Machine-learning estimates, not calculations

2H-WSe2 (space group P63/mmc), Be on W's site next to O on Se's site / ML-predicted hybrid DFT (HSE06) / binding energy (positive if bound) for neutral defects 0.36 eV
4H-SiC, tin on the silicon site neighboring manganese in an interstitial position / ML-estimated hybrid DFT (HSE06) / binding energy (positive if bound) for Sn_Si⁰ + Mn_i⁺ → (Sn_Si–Mn_i)⁺ 0.11 eV
theta-Al2O3, copper on the aluminum site neighboring hydrogen in an interstitial position / ML-hybrid DFT (HSE06) / binding energy (positive if bound) for Cu_Al²⁻ + H_i⁻ → (Cu_Al–H_i)³⁻ -0.69 eV
rutile SnO2 (space group P42/mnm), calcium on the tin site neighboring niobium on the tin site / estimated hybrid DFT (HSE06) / binding energy (positive if bound) for Ca_Sn²⁻ + Nb_Sn⁺ → (Ca_Sn–Nb_Sn)⁻ 1.37 eV
monoclinic HfO2, nitrogen on the oxygen site neighboring a missing oxygen atom / estimated hybrid DFT (HSE06) / binding energy (positive if bound) for N_O⁻ + v_O⁻ → (N_O–v_O)²⁻ -0.17 eV
m-ZrO2, gallium on the zirconium site neighboring selenium on the oxygen site / surrogate hybrid DFT (HSE06) / binding energy (positive if bound) for EF at the CBM 1.14 eV
hexagonal GaN, iron on the gallium site neighboring manganese on the gallium site / ML-hybrid DFT (HSE06) / binding energy (positive if bound) for Fe_Ga⁰ + Mn_Ga²⁺ → (Fe_Ga–Mn_Ga)²⁺ 0.06 eV
hafnon (HfSiO4), lanthanum on the hafnium site neighboring sodium on the silicon site / ML-estimated hybrid DFT (HSE06) / binding energy (positive if bound) for EF at the CBM -0.81 eV
antiferrodistortive SrTiO3, boron on the titanium site neighboring sodium on the strontium site / ML-hybrid DFT (HSE06) / binding energy (positive if bound) for neutral defects 0.33 eV
wurtzite AlN, gallium on the nitrogen site neighboring a missing aluminum atom / ML-estimated hybrid DFT (HSE06) / binding energy (positive if bound) for Ga_N⁰ + v_Al³⁻ → (Ga_N–v_Al)³⁻ 2.21 eV
ordered Hf0.5Zr0.5O2 (space group Pc), cadmium on the zirconium site neighboring a zirconium-on-oxygen antisite defect, chemically ordered alloy / surrogate hybrid DFT (HSE06) / binding energy (positive if bound) for EF at the CBM 0.62 eV
bixbyite In2O3 (space group Ia-3), Ca on In's site next to interstitial F / surrogate hybrid DFT (HSE06) / binding energy (positive if bound) for EF at midgap 0.24 eV
beta-Ga2O3, barium on the gallium site neighboring calcium on the gallium site / surrogate hybrid DFT (HSE06) / binding energy (positive if bound) for Ba_Ga⁺ + Ca_Ga⁻ → (Ba_Ga–Ca_Ga)⁰ 0.88 eV
zinc-blende GaAs, manganese on the gallium site neighboring nitrogen on the arsenic site / estimated hybrid DFT (HSE06) / binding energy (positive if bound) for EF at the CBM 0.37 eV
alpha-quartz SiO2, beryllium on the silicon site neighboring copper in an interstitial position / ML-estimated hybrid DFT (HSE06) / binding energy (positive if bound) for Be_Si²⁻ + Cu_i⁺ → (Be_Si–Cu_i)⁻ 3.26 eV
h-BN (space group P63/mmc), magnesium on the boron site neighboring copper in an interstitial position / ML-estimated hybrid DFT (HSE06) / binding energy (positive if bound) for Mg_B⁻ + Cu_i⁻ → (Mg_B–Cu_i)²⁻ 0.44 eV